Formula; Space group; Theory; Single-crystal elastic constant C12 [GPa]
SmSI; R3̄m; ML-r2SCAN+rVV10; 19
Ca₆Al₂₈Ge₂PdPt₃; Pm; ML-DFT (r2SCAN); 50
Al5Ir; C2/m; ML-DFT (r2SCAN); 82
Sc3Zn3Ga; P6/mmm; ML-DFT (r2SCAN); 52
Sr₂Mn₂Ge₂C; C2/m; ML-DFT (r2SCAN); 20
MgNb₄Ga₂P₆O₂₉; P2₁/c; ML-r2SCAN+U; 45
Hf₅Al₆Ni₅; C2; ML-DFT (r2SCAN); 103
CaY4Cu6S10; P-1; ML-DFT (r2SCAN); 49
Hf₄GeB₆H₂₄F₁₄; P1; ML-r2SCAN+rVV10; 13
Co₄O₂GeSi; P4̄m2; ML-DFT (r2SCAN); 100
Sc₂SiO₅; I4₁/amd; ML-DFT (r2SCAN); 105
Ga₃Ge₃B₇Pt₇; C2/m; ML-DFT (r2SCAN); 126
La₂CuAgN; R3m; ML-DFT (r2SCAN); 58
LaGa₂Sn; Aea2; ML-DFT (r2SCAN); 42
Ca9Lu6Co3Rh2; P4/m; ML-DFT (r2SCAN); 24
LaNi₄Sc; P6̄m2; ML-DFT (r2SCAN); 96